Estimates for ideal, clean interfaces

Within ML-estimated r2SCAN+rVV10, P-3m1 CaI2(0001) on C2221 Y3TaO7(110) is found to have a work of separation of 0.28 J/m².